Rough figures, taken from calculations and perturbed at random

1. 3C-SiC, nearest-neighbour pair of Al at a site normally held by Si and B substituting for Si: approximate HSE06 transition level above valence band (-1/-2) 1.36 eV
2. diamond cubic Si (Fd-3m), complex of Au in place of one Si atom and a Na atom at an interstitial site: approximate HSE06 association energy for Au_Si(0) + Na_i(+1) → Au_Si–Na_i(+1) 0.22 eV
3. β-Si3N4, Al replacing a Si atom next to a H interstitial: approximate HSE06 energy lowering upon pairing, Al_Si(-1) + H_i(+1) → Al_Si–H_i(0) 1.01 eV
4. periclase (MgO), F in place of one O atom next to Ti substituting for Mg: approximate HSE06 reaction energy gain for F_O(+1) + Ti_Mg(0) → F_O–Ti_Mg(+1) 0.22 eV